Approximate values from a learned model for materials that may not exist (not first-principles results).

Formula & Symmetry & Case & Theory & Remark & Result \\
\hline
Sr3As2O & P4/mbm & Fe on As's site, in the growth that favours it most & ML-r²SCAN with HSE06 band edges & further charges may be stable & defect formation energy at mid-gap 2.16 eV \\
SrCa2(OH)F5 & #166 & (10-17) surface plane & ML-r2SCAN & - & ionization potential 6.32 eV \\
TiIr4Zn3 & I4/mmm & - & ML-r2SCAN & - & bulk resistivity at room temperature 7.8 μΩ-cm \\
Sc2SnN (scandium tin nitride) & #194 & migration of the Sn vacancy, path: the easiest & ML-r²SCAN+rVV10 on a learned potential's paths & - & migration barrier 0.78 eV \\
PdAu2In2 & R-3m & - & ML-r2SCAN & - & incompressibility 114 GPa \\
In0.6875Ga0.3125As0.3125P0.6875/In0.375Al0.625P on In0.375Ga0.625As(001) & - & - & ML-HSE06 + SOC & this method failed a lab check & VBM of In0.6875Ga0.3125As0.3125P0.6875 relative to In0.375Al0.625P 0.33 eV \\
Ba3Sr3Sc4I2Br2O10 & I4/mmm & (001) surface & ML-r²SCAN+rVV10 & - & surface energy per unit area 0.13 J/m² \\
Sr2CuZn2P3 & P63/mmc & - & ML-r2SCAN & - & G 50 GPa \\
Na2Mn3Cu2HgTe6 & #119 & - & ML-HSE06 & - & ε∞ 7.40 \\
TaCd6Sn3Ge4N15 & #7 & - & ML-HSE06 & - & estimated band-gap energy 1.92 eV \\
LiNdLu2Ta2O10 & #115 & - & ML-r2SCAN & - & G 62 GPa \\
AlIn2 & P4/mmm & (100) surface & ML-RPBE & - & E_ads(C) from RPBE 3.50 eV \\